Machine-learning estimates, not calculations

surrogate hybrid DFT (HSE06) run on GaP (gallium phosphide), Ga-site B paired with a H interstitial defect finished: E_bind (isolated defects minus complex) for (B_Ga-Hᵢ) (q = -1) from B_Ga (q = 0) + Hᵢ (q = -1) = 0.74 eV